Formula; Functional; Unrelaxed work of separation [J/m²]
TaN (110)/PbI2 monolayer contact; ML-r2SCAN+rVV10; 2.4
Sb (01-12)/α-In2Se3 monolayer (octahedral In down) contact; ML-r2SCAN+rVV10; 0.4